Estimates, from a fitted model

# ML-estimated fundamental band gap [eV]
Ge3.6072Si0.4008P2.92: 1.2
MnTl6HgTe2O11: 2.1
BaY2Se3.85S0.15: 2.3
Dy3Al0.5Ge0.02Si0.98S7: 2.6
RbHf2N3: 2.4
Co3Mo2Bi3Pb5O21: 1.9
Cs4Na2Fe2GeBr16: 1.9
MoSe1.92S0.08: 1.5
In0.85Sb1.15S0.3: 0.50
PbGeS2: 1.3
Pd0.03Ru0.97Se1.96: 0.8
Nd0.08EuY0.92Al2O6: 3.4
CuSbTeO: 0.52
MgCl1.7I0.3O10: 4.3
Ag3BaNaO5Ru: 1.2
YbGaO3 [R3c, no. 161]: 3.9